{"formula": "magnesium sulfide (MgS)", "sg": "#186", "case": "(10-10) slab, from the bulk band edges", "xc": "ML-r²SCAN+rVV10", "ionization energy [eV]": 6.9}
{"formula": "(131) Ba5CaTe6 surface", "sg": "#12", "case": "from the bulk band edges", "xc": "ML-r²SCAN+rVV10", "ionization energy [eV]": 4.6}
{"formula": "(01-12) Ba3(TaO4)2 surface", "sg": "#166", "case": "from the bulk band edges", "xc": "ML-hybrid DFT (HSE06)", "ionization energy [eV]": 6.7}
{"formula": "(010) Ba3CoP2O9 surface", "sg": "#30", "case": "from the bulk band edges", "xc": "ML-hybrid DFT (HSE06)", "ionization energy [eV]": 5.2}
{"formula": "beryllium sulfide (BeS)", "sg": "#216", "case": "(100) slab, from the bulk band edges", "xc": "ML-DFT (r2SCAN)", "ionization energy [eV]": 6.3}
{"formula": "(100) Pr2Be2GeS7 surface", "sg": "#113", "case": "from the bulk band edges", "xc": "ML-DFT (r2SCAN)", "remark": "4f levels left out", "ionization energy [eV]": 5.9}
{"formula": "(100) Si3C2S2 surface", "sg": "#115", "case": "from the bulk band edges", "xc": "ML-r²SCAN+rVV10", "ionization energy [eV]": 5.9}
{"formula": "KRbGd2Sn2O8", "sg": "Pm", "case": "(100) surface, from the bulk band edges", "xc": "ML-r²SCAN+rVV10", "ionization energy [eV]": 4.0}
{"formula": "(102) SrMgAsF surface", "sg": "#129", "case": "from the bulk band edges", "xc": "ML-DFT (r2SCAN)", "ionization energy [eV]": 4.0}
{"formula": "Ba2Mn2As2O", "sg": "C2/m", "case": "(001) surface, from the bulk band edges", "xc": "ML-hybrid DFT (HSE06)", "ionization energy [eV]": 3.5}
{"formula": "(111) Ba2AlRuO6 surface", "sg": "#225", "case": "from the bulk band edges", "xc": "ML-hybrid DFT (HSE06)", "ionization energy [eV]": 5.0}
{"formula": "(30-32) Y3Ga5ZrO14 surface", "sg": "#150", "case": "from the bulk band edges", "xc": "ML-r²SCAN+U", "ionization energy [eV]": 7.5}
{"formula": "(111) Y2TeSO6F2 surface", "sg": "#134", "case": "from the bulk band edges", "xc": "ML-hybrid DFT (HSE06)", "ionization energy [eV]": 7.4}
{"formula": "scheelite-type yttrium chromate(V)", "case": "(213) slab, from the bulk band edges", "xc": "ML-hybrid DFT (HSE06)", "ionization energy [eV]": 6.9}
{"formula": "(111) Al(SH)S surface", "sg": "#36", "case": "from the bulk band edges", "xc": "ML-r²SCAN+rVV10", "ionization energy [eV]": 6.3}
{"formula": "cadmium cyanamide (CdCN2)", "sg": "#166", "case": "(01-12) slab, from the bulk band edges", "xc": "ML-DFT (r2SCAN)", "ionization energy [eV]": 5.2}
{"formula": "CaZnO2", "sg": "Cmcm", "case": "(130) surface, from the bulk band edges", "xc": "ML-DFT (r2SCAN)", "ionization energy [eV]": 4.5}
{"formula": "(010) BiGeSe4 surface", "sg": "#14", "case": "from the bulk band edges", "xc": "ML-hybrid DFT (HSE06)", "ionization energy [eV]": 5.9}
{"formula": "(010) SnGeO2F4 surface", "sg": "#12", "case": "from the bulk band edges", "xc": "ML-hybrid DFT (HSE06)", "ionization energy [eV]": 10.8}
{"formula": "Ca7La2Pd2S12", "sg": "Pm-3m", "case": "(110) surface, from the bulk band edges", "xc": "ML-r²SCAN+rVV10", "ionization energy [eV]": 4.3}
{"formula": "(111) La36W5MoO72 surface", "sg": "#2", "case": "from the bulk band edges", "xc": "ML-DFT (r2SCAN)", "ionization energy [eV]": 5.7}
{"formula": "(11-2) PaSbO5 surface", "sg": "#15", "case": "from the bulk band edges", "xc": "ML-DFT (r2SCAN)", "ionization energy [eV]": 7.4}
{"formula": "plutonium tribromide (PuBr3)", "sg": "#176", "case": "(10-10) slab, from the bulk band edges", "xc": "ML-DFT (r2SCAN)", "ionization energy [eV]": 6.3}
{"formula": "InCrO3", "sg": "Cmmm", "case": "(110) surface, from the bulk band edges", "xc": "ML-DFT (r2SCAN)", "ionization energy [eV]": 5.2}